Surrogate-model predictions

According to ML-HSE06 hybrid DFT, a Ti-on-Ga substitution neighboring Be in an interstitial position in wurtzite gallium(III) nitride (P6_3mc) has an association energy for p-type limit, E_F = E_v (energy released on pairing) of -0.85 eV.